{"compound": "GdSZn", "space_group": "P6_3/mmc", "system": "(11-24) facet", "method": "ML-r²SCAN", "work function [eV]": 3.2}